Estimates, from a fitted model

Does anyone have the ML-estimated refraction index of CaBr2O6 handy?
It's 1.74.